Approximate values from a learned model for known or invented materials.

We ran ML-r2SCAN on Sr3Ni2Ge2 in Immm and found that its predicted band gap is 0.00 eV. When Ca2Co3Sn4 in Fmmm is calculated with ML-r2SCAN, the predicted band gap is 0.00 eV. We ran ML-r2SCAN on InIrSe3 in C2/m and found that its predicted band gap is 0.44 eV. We ran ML-r2SCAN+rVV10 on Zn28Cu8AgS28Br9 in P2_12_12_1 and found that its predicted band gap is 1.47 eV. We ran ML-r2SCANh on Mg3Sn12GeSe16 in I-43m and found that its predicted band gap is 1.52 eV. We ran ML-r2SCAN on Pt3Cu5 in Cmmm and found that its predicted band gap is 0.00 eV. When Sb2GeSe7 in P31m is calculated with ML-r2SCAN+rVV10, the predicted band gap is 0.00 eV. When LaAu2Ge in Cmcm is calculated with ML-r2SCAN, the predicted band gap is 0.00 eV. We ran ML-r2SCAN on InSb2Au5Se4 in P-4 and found that its predicted band gap is 0.33 eV. We ran ML-r2SCAN on Ce5Ti3O16 in C2 and found that its predicted band gap is 1.91 eV. When Ba5Ag4Zn in P4/mmm is calculated with ML-r2SCAN, the predicted band gap is 0.00 eV. We ran ML-r2SCAN on Zr2Ti4Fe18Ge2C in Cmmm and found that its predicted band gap is 0.00 eV. We ran ML-r2SCAN+U+rVV10 on MnIrBr6 in C2/m and found that its predicted band gap is 0.00 eV. When S20H8F10O4 in P2_1 is calculated with ML-r2SCAN+rVV10, the predicted band gap is 2.02 eV. We ran ML-r2SCAN on NH4Mg3AlSi3O10(OH)2 in P21 and found that its predicted band gap is 5.18 eV. When LiHfFe3Ag3Rh6 in Pccm is calculated with ML-r2SCAN, the predicted band gap is 0.00 eV. We ran ML-r2SCAN on Na2Pd9Ce in P4/mmm and found that its predicted band gap is 0.00 eV. We ran ML-r2SCAN+rVV10 on RbBaVS4 in P-1 and found that its predicted band gap is 1.75 eV. When C26H48N2O4 in P-1 is calculated with ML-r2SCAN+rVV10, the predicted band gap is 4.05 eV. When Co2As2O5 in P-1 is calculated with ML-r2SCAN+U+rVV10, the predicted band gap is 2.80 eV. We ran ML-r2SCAN on Cu6SnSi in Pmm2 and found that its predicted band gap is 0.00 eV. We ran ML-r2SCAN+U on Mg24Zn4MnTa3O32 in Immm and found that its predicted band gap is 0.36 eV. When Ni3InIO8 in R-3m is calculated with ML-r2SCAN+U, the predicted band gap is 1.32 eV. When CaPbMgTeO6 in P2_1 is calculated with ML-r2SCAN+rVV10, the predicted band gap is 3.38 eV.